Surrogate-model predictions

Compound	Theory	Remark	Work of separation [J/m²]
YIr2(111)/Ga4GeO8(20-1) interface	ML-r²SCAN+rVV10	this method failed a lab check: work of separation	1.49
P63/mcm Hf5Al3N(0001) on F-43m AlAs(111)A	ML-r²SCAN+rVV10	this method failed a lab check: work of separation	2.75